Task: estimate the ML-r2SCAN+rVV10 result for SiGe (110) on an YScO3 (001) substrate (remark: this method failed a lab check).
Answer: work of separation 2.1 J/m²

Task: estimate the ML-r2SCAN+rVV10 result for YSi (111) on a CdO (100) substrate, fit 2 (remark: this method failed a lab check).
Answer: work of separation 1.9 J/m²

Q: What does ML-r2SCAN+rVV10 give for Fm-3m TiN(100) on Pnma PbCl2(001), fit 3 (remark: this method failed a lab check)?
A: The work of separation is 0.6 J/m².

Q: What does ML-r2SCAN+rVV10 give for BaTe2 (112) on a LaInO3 (100) substrate (remark: this method failed a lab check)?
A: The work of separation is 1.0 J/m².